{"compound": "P-4m2 AlInP2 (112) [zincblende (110)] with a P-3m1 SrMg2Bi2 (10-11) overlayer", "method": "ML-r2SCAN+rVV10 with HSE06 band edges", "VBO (film − the substrate) [eV]": 1.36}
{"compound": "P63/mmc K3Bi (0001) with an I41/a CaWO4 (001) overlayer", "method": "ML-r2SCAN+rVV10 with HSE06 band edges", "VBO (film − the substrate) [eV]": -5.22}
{"compound": "P4/nmm SnO (001) with a P42/mnm ZnF2 (100) overlayer", "method": "ML-r2SCAN+rVV10 with HSE06 band edges", "VBO (film − the substrate) [eV]": -4.98}
{"compound": "R-3m Ge4As2Te7 (0001) with a P-62m CaAgP (10-10) overlayer", "method": "ML-r2SCAN+rVV10 with HSE06 band edges", "VBO (film − the substrate) [eV]": 0.43}